## MnNa4Si2S7 [C2]
ML-hybrid DFT (HSE06) results
n_max − n_min: 0.116

## TiB2W3O12 [Pnnm]
ML-hybrid DFT (HSE06) results
n_max − n_min: 0.300

## CoMg2AgF8 [Cmmm]
ML-hybrid DFT (HSE06) results
n_max − n_min: 0.401

## Ca3YMn2SiO11 [C2/c]
ML-hybrid DFT (HSE06) results
n_max − n_min: 0.163

## SrSi2B2O8 [Pnma]
ML-DFT (r2SCAN) results
n_max − n_min: 0.011

## Ca3PdO8B2 [C2/m]
ML-DFT (r2SCAN) results
n_max − n_min: 0.328

## Ba2PbAmO6 [I-42m]
ML-hybrid DFT (HSE06) results
n_max − n_min: 0.040

## NaAuF4 (sodium tetrafluoroaurate) [C2/c]
ML-DFT (r2SCAN) results
n_max − n_min: 0.135